Rough figures, taken from calculations and perturbed at random

Crystal, Symmetry, Case, Method, Remark, Result
tetragonal rutile tin dioxide, -, In-Ga pair (In_Sn–Ga_Sn), approximate HSE06 hybrid DFT, -, transition level above valence band (-1/-2) 1.45 eV
cubic Y2O3, Ia-3, Hf on Y's site next to Zr on Y's site, approximate HSE06 hybrid DFT, -, transition level above valence band (0/-1) 5.4 eV
wurtzite gallium nitride, "P6₃mc, #186", Cd-C pair (Cd_Ga–C_N), approximate HSE06 hybrid DFT, C_N–Cd_Ga(+4) may not be converged, transition level above valence band (+4/+2) 0.39 eV
alpha-calcium fluoride, -, vacancy-La pair (Vac_Ca–La_Ca), approximate HSE06 hybrid DFT, -, transition level above valence band (0/-1) 1.82 eV
wurtzite AlN, P63mc, Hf on Al's site next to a vacancy of N, approximate HSE06 hybrid DFT, -, transition level above valence band (+2/+1) 2.63 eV
bixbyite In2O3, Ia-3, Al on In's site next to N on O's site, approximate HSE06 hybrid DFT, -, transition level above valence band (+2/+1) 2.33 eV
wurtzite zinc oxide, "P6₃mc, #186", zinc divacancy (Vac_Zn–Vac_Zn), approximate HSE06 hybrid DFT, the host may rearrange around v_Zn–v_Zn(0); the host may rearrange around v_Zn–v_Zn(-1), transition level above valence band (0/-1) 0.86 eV
HfZrO4, Pc, "F on O's site, an ordered alloy", approximate HSE06 hybrid DFT, -, transition level above valence band (0/-1) 5.64 eV